Machine-learning estimates, not calculations

When ScPd₃(110) deposited on Li₂Te(111) is calculated with surrogate r2SCAN+rVV10 (remark: this method failed a lab check: work of separation), the separation work is 1.5 J/m2.
When P63/mmc Nb4AlC3(0001) on I-42d AgInS2(110) is calculated with surrogate r2SCAN+rVV10 (remark: this method failed a lab check: work of separation), the separation work is 2.8 J/m2.